Values estimated by a neural network for known or invented materials (not simulated directly).

Within ML-r2SCAN+rVV10 with HSE06 band edges, R-3m KLuS2(10-14) on Pm-3m Ca3SnO(110) is found to have a valence band step from Ca3SnO to KLuS2 of -3.62 eV.
Within ML-r²SCAN, glassy 74.6SiO2-15.4B2O3-7.1BaO-3Al2O3 (mol%) (remark: a learned potential made the glass) is found to have an ε(0) of 4.57.
Within ML-r²SCAN, Cr3H [I-4m2] is found to have a bulk elastic modulus of 97 GPa.
Zr-ended orthorhombic perovskite-type SrZrO3 (010) covered by Cd (0001) was studied in ML-r2SCAN+rVV10 (remark: this method failed a lab check), where its interfacial cleavage energy equals 0.67 J/m^2.
Within ML-r²SCAN, Ti2CBi2 [P-3m1] is found to have a Drude plasma frequency of 5.10 eV.
monolayer antimonene supported on PdBi2 was studied in ML-r2SCAN+rVV10, where its ideal work of separation (unrelaxed) equals 0.35 J/m^2.
Within ML-r2SCAN+rVV10, Sr2RbZrAs4 [P31m] is found to have a predicted band-gap energy of 0.00 eV.
P63mc AlN(11-20) on F-43m GaAs(110) was studied in ML-r2SCAN+rVV10 with HSE06 band edges, where its valence band step from GaAs to AlN equals -2.34 eV.